Estimates for ideal, clean interfaces

Calculations on a film of Re(10-10) on TiO2(112) [I41/amd] with ML-predicted r2SCAN+rVV10 (remark: this method failed a lab check: work of separation) yield a work of separation W_sep of 1.6 J m⁻².
Calculations on a film of TaAs(101) on CaTe(100) with ML-predicted r2SCAN+rVV10 (remark: this method failed a lab check: work of separation) yield a work of separation W_sep of 0.6 J m⁻².
With ML-predicted r2SCAN+rVV10, we obtain for a film of ZrSi(010) on NaCl(100) (remark: this method failed a lab check: work of separation) a work of separation W_sep of 0.6 J m⁻².
With ML-predicted r2SCAN+rVV10, we obtain for R3m MoS2(0001) on Fm-3m SnF3(111) a work of separation W_sep of 0.2 J m⁻².
Calculations on a film of YbSi2(11-21) on LaPt2(111) with ML-predicted r2SCAN+rVV10 yield a work of separation W_sep of 2.8 J m⁻².
With ML-predicted r2SCAN+rVV10, we obtain for a film of LiPb(10-11) on LuIr2(100) a work of separation W_sep of 2.5 J m⁻².
Calculations on a film of TaB2(10-11) on K2S(110) with ML-predicted r2SCAN+rVV10 (remark: this method failed a lab check: work of separation) yield a work of separation W_sep of 0.8 J m⁻².
With ML-predicted r2SCAN+rVV10, we obtain for a film of Fe(110) on CdSiAs2(110) (remark: this method failed a lab check: work of separation) a work of separation W_sep of 2.4 J m⁻².
Calculations on a film of RhTe(10-10) on MgAl2O4(110) with ML-predicted r2SCAN+rVV10 (remark: this method failed a lab check: work of separation) yield a work of separation W_sep of 0.7 J m⁻².
Calculations on a film of Rh(110) on Na3Sb(0001) with ML-predicted r2SCAN+rVV10 (remark: this method failed a lab check: work of separation) yield a work of separation W_sep of 1.6 J m⁻².
With ML-predicted r2SCAN+rVV10, we obtain for a film of Ba2ZnAs2(010) on TbVO4(100) a work of separation W_sep of 1 J m⁻².
With ML-predicted r2SCAN+rVV10, we obtain for a film of monoclinic MoO2(100) on Mg2GeO4(111) (remark: this method failed a lab check: work of separation) a work of separation W_sep of 2.8 J m⁻².